Compound	Symmetry	Case	Theory	Remark	Result
SrSi7P10	P1	O on P's site	ML-HSE06	further charges may be stable	transition level above valence band (0/-1) 1.42 eV
MoN₂	P6₃/mmc	O_N center	ML-r²SCAN with HSE06 band edges	further charges may be stable	transition level above valence band (+1/0) 0.80 eV
Y2SeS2	C2/c	-	ML-HSE06	-	estimated band gap 2.85 eV
interface of GaAs₁₋ₓSbₓ (x = 0.5) with ZnS₁₋ₓSeₓ (x = 0.5), (001) orientation, at the in-plane lattice constant of InP	-	-	ML-HSE06 with spin–orbit coupling	this method failed a lab check	electron barrier from the first layer into the second 0.07 eV
amorphous (Ta₀.₉₃Nb₀.₀₇)₂O₅	-	-	ML-r²SCAN+rVV10	a learned potential made the glass	density 7.23 g/cm³
ZnCdS2	P-4m2	(112) surface, from the bulk band edges	ML-r²SCAN+rVV10	-	ionization energy 6.25 eV
Ba₃GeO₅	P4/ncc	-	ML-r²SCAN	-	mean electron mass 0.47 m_e
BaCa10HgSb2P6	P2221	-	ML-r²SCAN+rVV10	-	bulk modulus 47.3 GPa
R-3 ScCl3(0001) on P21/c Ag2SiS3(001)	-	-	ML-r²SCAN+rVV10 with HSE06 band edges	-	valence offset (film less substrate) -2.99 eV
InSbO4	Cmmm	-	ML-r²SCAN, quasi-harmonic to first order	-	mean linear thermal expansion at 300 K by r2SCAN 4.2 10⁻⁶/K
Ti2SiAs3	P-4m2	(112) surface	ML-r²SCAN	-	adsorption energy of OH by r2SCAN -1.42 eV
SiC	P6₃mc	Ga_C center, growth conditions giving the lowest defect formation energy	ML-r²SCAN with HSE06 band edges	further charges may be stable	formation energy with Fermi level in mid gap 6.88 eV
interface between ZrB₁₂ and GaAs(100)	-	-	ML-r²SCAN with HSE06 band edges	this method failed a lab check	electron barrier 0.45 eV
Na₅SiP₃	P2₁/c	-	ML-r²SCAN	without LO-TO splitting	top optical phonon 495 cm-1
HfZn(100) surface	P2₁3	-	ML-PBEsol	-	work function 3.99 eV
ordered K₀.₁₂₅Rb₀.₈₇₅LiO	P2₁	-	ML-r²SCAN	without LO-TO splitting	top optical phonon 651 cm-1
R-3c GaBO3(10-14) on F-43m ZnTe(100)	-	-	ML-r²SCAN+rVV10 with HSE06 band edges	-	valence offset (film less substrate) -4.49 eV
Rh	-	dilute Au solute	ML-r²SCAN	-	heat of solution from its element 0.79 eV
Cr₃H₅(001) surface	C2/m	-	ML-RPBE	-	adsorption energy of N by RPBE -0.20 eV
In4As3P	Pmm2	P vacancy, in the growth that favours it most	ML-r²SCAN+rVV10 with HSE06 band edges	further charges may be stable	formation energy with Fermi level in mid gap 1.85 eV
Sc₂SiBSe(202̄3) surface	P6₃/mmc	-	ML-r²SCAN	-	surface energy 1.30 J/m2
La2AgAuIn	Cmmm	(110) surface	ML-r²SCAN	-	work function 3.22 eV
Pnma Sb₂S₃(100)/P6₃/mmc MoSe₂(0001) stack	-	-	ML-r²SCAN+rVV10 with HSE06 band edges	-	valence offset (film less substrate) -0.41 eV
CaMgSiGeS₃O₃	P1̄	-	ML-HSE06 with spin-orbit coupling where it matters, over all directions	-	mean electron mass 0.58 m_e